Machine-learning estimates, not calculations

crystal, method, remark, work of separation per unit area [J m-2]
Ir3Si4(100) on top of lithium fluoride (100), ML-r2SCAN+rVV10, this method failed a lab check: work of separation, 0.35
scandium antimonide (100) on top of titanium disilicide (001) [Fddd], ML-r2SCAN+rVV10, -, 1.72
dirhodium phosphide (100) on top of zirconium dodecaboride (100), ML-r2SCAN+rVV10, -, 4.92
P213 RhSi(100) on Fm-3m CdO(100), ML-r2SCAN+rVV10, this method failed a lab check: work of separation, 2.13
SrGd2O4(100) on top of RbLuO2(0001), ML-r2SCAN+rVV10, -, 1.2
YZn(110) on top of TiRu(110), ML-r2SCAN+rVV10, -, 3.4
thorium monotelluride (110) on top of Bi2TeO6(010), ML-r2SCAN+rVV10, this method failed a lab check: work of separation, 4.58
P6/mmm BaAg5(10-10) on P-62m NaO(10-10), ML-r2SCAN+rVV10, this method failed a lab check: work of separation, 1.57
NdHg(111) on top of cobalt monosilicide (111), ML-r2SCAN+rVV10, -, 3
hafnium(10-10) on top of cesium auride (110), ML-r2SCAN+rVV10, this method failed a lab check: work of separation, 1.56
Co2FeAl(100) on top of Hf3Al3C5(0001), ML-r2SCAN+rVV10, -, 3.95
niobium(110) on top of platinum manganese (101), ML-r2SCAN+rVV10, -, 4.1